Crystal & Symmetry & Theory & E-modulus [GPa] \\
\hline
CrIrP & Pnma, no. 62 & ML-r2SCAN & 262 \\